Rb2YInCl6 in R3 was studied in ML-r2SCAN+rVV10 shifted to the HSE06 gap, where its refractive index at a wavelength of 589 nm equals 1.80.

La2ZnPt3Ge4 in P-4m2 was studied in ML-r²SCAN, where its 633 nm reflectance equals 46.6 %.

Pd2RhTe4 in C2/m was studied in ML-r²SCAN, where its DOS(E_F) equals 0.508 per eV per atom.

Within ML-r2SCAN+rVV10, an orthorhombic CuSbS2(001)/cubic CaSe(100) stack is found to have a dipole potential step across the interface of 0.63 eV.

Within ML-r²SCAN, LaNiPt2In4 in R-3m is found to have a lowest volume plasmon energy E_p of 12.2 eV.

Within ML-r²SCAN, Tm2W3Ga10 in P4/mbm is found to have a bandwidth of hyperbolic dispersion of 0.000 eV.

Zr4MgRh2Ga in R-3m was studied in ML-r²SCAN, where its 650 nm reflectance equals 51.4 %.

Sr2YMn2FeO9 in P-3c1 was studied in ML-r2SCAN+U, where its phonon free energy F_ph(1000 K) equals -225 meV per atom.

Within ML-r2SCAN+rVV10, a monoclinic CoGe(110)/orthorhombic SrSi6N8(100) stack is found to have a shortest distance across the interface of 1.84 Å.

Within ML-r²SCAN, HfTiMn4Fe5Co3 in R-3m is found to have a transverse elastic wave velocity v_t of 3.06 km/s.

TlNiGa4O8 in F-43m was studied in ML-r²SCAN, where its Young's modulus E equals 147 GPa.

Ba2CaZn5 in Cmcm was studied in ML-r²SCAN, where its bandwidth of hyperbolic dispersion equals 0.000 eV.

Within ML-r2SCAN+rVV10, Li2CrTeO6 in Pnn2 is found to have a Young's modulus E of 146 GPa.

Within ML-r²SCAN, CrMnPt24 in Pm is found to have a Pugh's ductility index (B/G) of 3.77.

Ca8Al2P in Immm was studied in ML-r²SCAN, where its bare intraband plasma frequency ħω_p equals 2.10 eV.

Within ML-r²SCAN, BaSr14La in Pnma is found to have an interband contribution to ε_2 at 3 eV of 2.39.

Within ML-r²SCAN, ZrPd9Al2 in P4/mmm is found to have a bandwidth of hyperbolic dispersion of 0.000 eV.

Within ML-r²SCAN, Ag3TiS4 in P-43m is found to have a single-crystal elastic constant C12 of 18 GPa.

NiRh2Se2 in Ibam was studied in ML-r²SCAN, where its interband contribution to ε_2 at 1 eV equals 45.2.

Within ML-r²SCAN, BaMg2Ta2O8 in I41/acd is found to have a total intensity of the IR-active modes of 11093 km/mol.

SrRhH5 in Pbcm was studied in ML-r2SCAN+rVV10, where its Young's modulus E equals 78 GPa.

Within ML-r2SCAN+U+rVV10, Mg3NiH4F4 in P1 is found to have a maximum sphere-projected spin moment of 1.51 μ_B.

Sr3Er2O5Cl2 in I4/mmm was studied in ML-r²SCAN (remark: 4f levels left out), where its predicted smallest same-k valence-to-conduction gap with SOC equals 4.38 eV.

Na2BeSnSe2S2 in Fmm2 was studied in ML-r2SCAN and r2SCAN+rVV10, where its birefringence magnitude equals 0.300.

Se-site N (N_Se) in NaLaSe2 in C2/m was studied in ML-r2SCAN+rVV10, against HSE06's band edges, where its deepest defect energy level (above the VBM or below the CBM, whichever is closer) equals 0.76 eV.

Mg3Cu4Al in P-6m2 was studied in ML-r²SCAN, where its bandwidth of hyperbolic dispersion equals 0.000 eV.

NiPd3O6 in Cmmm was studied in ML-r²SCAN, where its Poisson ratio equals 0.354.

Within ML-HSE06, Sr5Mo4C10S6N10 in R3c is found to have an electronic polarizability α_e of 62.5 Å³ per formula unit.

Within ML-r²SCAN, TiAl3Cr2MoIr4 in P-4m2 is found to have a transverse elastic wave velocity v_t of 3.14 km/s.

Within ML-r²SCAN, Fe8P in I4/mmm is found to have a 650 nm reflectance of 59.5 %.

Within ML-r2SCAN+rVV10, melt-quenched amorphous Mg-Si-S-P (41 at.% Si, 9 at.% S and 7 at.% P, balance Mg) (remark: a learned potential made the glass) is found to have a CN_avg of 8.0.

NaBaPr2(CO3)4F in P63/mmc was studied in ML-r2SCAN+U (remark: 4f levels left out), where its band gap pressure coefficient equals 26 meV/GPa.